These calculated values have been blurred a little, so none is exact.

The shift in the Schottky barrier for electrons for Si-site As at the junction of amorphous Ti₀.₅₀Si₀.₅₀ with Si (sample no. 17, layer 2, site no. 4, local environment: 3 Ti, 3 Si), according to approximate r2SCAN (VASP, relaxed), is about -0.13 eV.
Property: segregation energy from bulk GaN; system: oxygen occupying the nitrogen site at the boundary between the AlN layer and the underlying GaN(0001) (0.71×10¹⁴ per cm²); approximate r²SCAN value: about 0.3 eV.
The approximate r²SCAN result for the band offset VBM(Ge) − VBM(Si) of the interface of Ge on Si(110) is 0.75 eV.
This section concerns the (Ti_Si + Hᵢ) complex in 4H-SiC, whose binding energy of the complex for neutral defects (energy cost of separating the pair) in approximate HSE is about 1.1 eV.
